According to ML-DFT (r2SCAN), La4Mg12Ag (Im-3m) has an interband ε2 (0.75 eV) of 59.
At the ML-DFT (r2SCAN) level, HfCrCo2Si4Ru2 (P-6m2) (remark: probably metallic, and in good metals electrons carry most of the heat) shows a minimum lattice thermal conductivity of 1.40 W/(m K).
According to ML-DFT (r2SCAN), Mg16Zn6Si8Pt3 (C2/m) has a sunlight absorbed by an opaque piece of 44.7 %.
At the ML-r2SCAN with HSE06 band edges level, Co incorporated on the Zn sublattice (Co_Zn) in Zn2OSe (I-42d) (growth conditions giving the lowest defect formation energy) (remark: further charges may be stable) shows a formation energy with Fermi level at valence band top (charge 0) of 0.33 eV.